Rough figures, taken from calculations and perturbed at random

formula & symmetry & case & theory & remark & result \\
\hline
wurtzite gallium nitride & #186 & Be$_{Ga}$-Ca$_{Ga}$ & approximate HSE06 hybrid DFT & the host may rearrange around Be_Ga–Ca_Ga(+1) & transition level below conduction band (+1/0) 2.4 eV \\
baddeleyite (zirconia) & - & Si$_{Zr}$-H$_{i}$ & approximate HSE06 hybrid DFT & - & binding energy (positive if they attract) (Fermi level at the host's own trapped hole's level) 0.09 eV \\
cubic Y2O3 & Ia-3 & Ca on Y's site next to Ge on Y's site & approximate HSE06 hybrid DFT & - & transition level above valence band (+1/0) 0.84 eV \\
polar orthorhombic hafnium oxide & #29 & C$_{O}$-Zr$_{Hf}$ & approximate HSE06 hybrid DFT & - & binding energy (positive if they attract) (between neutral defects) -0.49 eV \\